| compound | symmetry | case | functional | result |
|---|---|---|---|---|
| rhombohedral CaRuIr2Ga4 | R-3m, #166 | (0001) surface | an ML model of the study of adsorption in HSE06+D4 (starting from r2SCAN's structures) | adsorption energy of hydrogen from HSE06 with the D4 dispersion correction -0.58 eV |
| Y2Hf2ZnCo | I41md | (110) surface | ML-DFT (r2SCAN) | adsorption energy E_ads of N at the r2SCAN level -2.99 eV |
| Au | Fm-3m | (111) surface | ML-RPBE | DFT (RPBE) adsorption energy for N* 2.70 eV |
| orthorhombic TiTa7 | Cmmm, #65 | (010) surface | ML-RPBE | ΔE_ads(CO) at the RPBE level -2.66 eV |
| orthorhombic Ga2TiO5 | Pnma, #62 | (013) surface | ML-RPBE | ΔE_ads(CO) at the RPBE level -0.33 eV |
| Ce2Mn5Cu5 | Pma2 | (001) surface | ML-DFT (r2SCAN) | adsorption energy E_ads of Cl at the r2SCAN level -2.70 eV |
| triclinic Cs8Mo3S12(AsS4) | P-1, #2 | (100) surface | ML-RPBE | DFT (RPBE) adsorption energy for H* -0.31 eV |
| tetragonal Sc4Fe3Ge | P4/mmm, #123 | (001) surface | ML-RPBE | DFT (RPBE) adsorption energy for N* -2.29 eV |